Estimates for ideal, clean interfaces

Within ML-predicted r2SCAN+rVV10, HfS2(0001) on YVO4(100) is found to have a work of separation of 0.3 J/m².
Within ML-predicted r2SCAN+rVV10, HfIr3(111) on SrTiO3(100) (remark: this method failed a lab check: work of separation) is found to have a work of separation of 1.9 J/m².
Dy(0001) on Li(111) was studied in ML-predicted r2SCAN+rVV10, where its work of separation equals 1.4 J/m².
In(101) on Sr3Sn2O7(100) was studied in ML-predicted r2SCAN+rVV10 (remark: this method failed a lab check: work of separation), where its work of separation equals 0.7 J/m².